Machine-learning estimates for materials that may not exist.

Ba3MnTa2O9 (space group P-3m1)
functional: ML-r2SCAN meta-GGA
electron density of states mass: 1.41 m_e

Rb<sub>2</sub>Zr<sub>3</sub>OF<sub>12</sub> (space group R-3m, No. 166)
functional: ML-r2SCAN meta-GGA
electron density of states mass: 28 m_e

Ni<sub>2</sub>Ge(NdO<sub>3</sub>)<sub>2</sub> (space group R-3, No. 148)
functional: ML-r2SCAN+U+rVV10
electron density of states mass: 5.3 m_e

LiCuAgBr<sub>2</sub>Cl (space group Cmc2<sub>1</sub>, No. 36)
functional: ML-r2SCAN+rVV10
electron density of states mass: 0.35 m_e

C<sub>34</sub>H<sub>26</sub>O<sub>4</sub> (space group P-1, No. 2)
functional: ML-r2SCAN+rVV10
electron density of states mass: 5.8 m_e

NaLaSeS (space group R3m)
functional: ML-r2SCAN+rVV10
electron density of states mass: 1.62 m_e

Ba5SiSb2 (space group Pnma)
functional: ML-r2SCAN meta-GGA
electron density of states mass: 1.03 m_e

PrZrCl<sub>7</sub> (space group P-1, No. 2)
functional: ML-r2SCAN+rVV10
electron density of states mass: 6.7 m_e

Be2Ga3SiB2Se11 (space group P-1)
functional: ML-r2SCAN+rVV10
electron density of states mass: 1.08 m_e

SrMg2Sn2O7 (space group I4/mmm)
functional: ML-r2SCAN meta-GGA
electron density of states mass: 0.33 m_e

CsYSnF<sub>6</sub> (space group C2, No. 5)
functional: ML-r2SCAN+rVV10
electron density of states mass: 1.63 m_e

C6H4CuN6O2 (space group P21/m)
functional: ML-r2SCAN+rVV10
electron density of states mass: 14.8 m_e

RbHf3ZrTl3Cl24F8 (space group Cc)
functional: ML-r2SCAN meta-GGA
electron density of states mass: 5.9 m_e

S<sub>13</sub>H<sub>17</sub>BO<sub>3</sub> (space group P-1, No. 2)
functional: ML-r2SCAN+rVV10
electron density of states mass: 3.5 m_e

C<sub>13</sub>H<sub>8</sub>Br<sub>2</sub>ClN<sub>3</sub>O<sub>2</sub> (space group P-1, No. 2)
functional: ML-r2SCAN+rVV10
electron density of states mass: 6.7 m_e

KAgZn<sub>2</sub>F<sub>6</sub> (space group C2/c, No. 15)
functional: ML-r2SCAN meta-GGA
electron density of states mass: 0.55 m_e